Values estimated by a neural network for real and hypothetical materials (not calculations)

Q: What does ML-r²SCAN give for Pb₂GdAl₃O₈ (space group Pn-3m, #224) (temp. 300 K)?
A: The lattice thermal diffusivity (D_lat) is 0.67 mm²/s.